Cu16Zr7SnIr8O48 [P-1]
functional: ML-r2SCAN+U
site magnetic moment (max.): 0.62 Bohr magnetons

TiCuSiTe [P4/nmm]
functional: ML-r²SCAN
site magnetic moment (max.): 0.272 Bohr magnetons